Calculated results with some random noise added

{"formula": "monoclinic HfO2", "case": "Sn replacing Hf complexed with a Cu interstitial (Sn_Hf–Cu_i)", "xc": "approximate DFT-HSE06", "pair binding energy for (Sn_Hf–Cu_i)⁺ from Sn_Hf⁰ + Cu_i⁺ (energy cost of separating the pair) [eV]": 0.05}
{"formula": "wurtzite GaN", "sg": "P63mc", "case": "O on N's site next to Zn on Ga's site", "xc": "approximate DFT-HSE06", "pair binding energy for neutral defects (energy cost of separating the pair) [eV]": 4.01}
{"formula": "HfZrO4", "sg": "Pc", "case": "W replacing Hf complexed with a Zr-site vacancy (W_Hf–V_Zr), long-range-ordered alloy", "xc": "approximate DFT-HSE06", "remark": "v_Zr can rearrange into a lower defect; a level of W_Hf–v_Zr may be missing", "pair binding energy for (W_Hf–V_Zr)³⁻ from W_Hf⁺ + V_Zr⁴⁻ (energy cost of separating the pair) [eV]": 0.9}
{"formula": "4H-SiC", "sg": "P6_3mc", "case": "Ti replacing Si complexed with a Si-site vacancy (Ti_Si–V_Si)", "xc": "approximate DFT-HSE06", "remark": "Ti_Si–v_Si(0) can rearrange into a lower defect; Ti_Si–v_Si can rearrange into a lower defect; v_Si can rearrange into a lower defect", "pair binding energy for (Ti_Si–V_Si)⁰ from Ti_Si⁰ + V_Si⁰ (energy cost of separating the pair) [eV]": -0.13}
{"formula": "Si", "case": "substitutional As complexed with a Ni interstitial (As_Si–Ni_i)", "xc": "approximate DFT-HSE06", "remark": "As_Si–Ni_i(0) is lower with its parts further apart", "pair binding energy for neutral defects (energy cost of separating the pair) [eV]": 0.23}